Machine-learning estimates, not calculations

- Ta (100) [Im3̄m] grown on TiO (201̄) [C2/m]: surrogate r2SCAN+rVV10 interfacial work of separation 2.86 J m⁻²